Estimates from a network trained on simulations for real and hypothetical materials.

ML-r²SCAN gives Li2HgSiO4 in I-42m an effective mass of electrons of 0.41 m_0. ML-r²SCAN+rVV10 predicts that Cs2VW2S18 in P21/c, no. 14 has an effective mass of electrons of 11.8 m_0. ML-r²SCAN predicts that Na5VO2(OH)2 in Pnma, no. 62 has an effective mass of electrons of 8.5 m_0. ML-r²SCAN+rVV10 gives KLuMnS3 in Cmcm, no. 63 an effective mass of electrons of 2.53 m_0. ML-r²SCAN+rVV10 predicts that K2RuBr4Cl2 in C2/m, no. 12 has an effective mass of electrons of 8.9 m_0. ML-r²SCAN predicts that KCdP3O9 in Pnma, no. 62 has an effective mass of electrons of 0.56 m_0. ML-r²SCAN gives Mg3V2O8 in Cmce, no. 64 an effective mass of electrons of 8.1 m_0. ML-r²SCAN+rVV10 gives Ba2LuS3H in P4/nmm, no. 129 an effective mass of electrons of 0.52 m_0. ML-r²SCAN predicts that Ra2BaTeO6 in Fm-3m, no. 225 has an effective mass of electrons of 0.40 m_0. ML-r²SCAN+rVV10 predicts that BiNiP2Se6 in R-3 has an effective mass of electrons of 3.2 m_0. ML-r²SCAN gives Li6AcSb3 in P21212, no. 18 an effective mass of electrons of 0.54 m_0. ML-r²SCAN+rVV10 predicts that CI2 in P-3m1, no. 164 has an effective mass of electrons of 0.58 m_0.